Crystal & Functional & Mass density ρ_m [g/cm3] \\
\hline
melt-quenched amorphous Te₇₆Ga₂₀As₄ & an ML model of a learned potential & 5.4 \\
amorphous Ge17Si9Se74 & an ML model of a learned potential & 3.7 \\
amorphous Si83Y13Ti4 oxynitride with 13% N & an ML model of a learned potential & 2.7 \\
melt-quenched amorphous Se₆₃Ge₂₈As₉ & an ML model of a learned potential & 4.1 \\
amorphous Ga30S17Se53 & an ML model of a learned potential & 4.1 \\
amorphous Si60Ta34Y6 oxide & an ML model of a learned potential & 4.0 \\
amorphous Al53Si47 oxynitride with 8% N & an ML model of a learned potential & 2.6 \\
melt-quenched amorphous Ga₄₀S₃₈As₂₂ & an ML model of a learned potential & 3.9 \\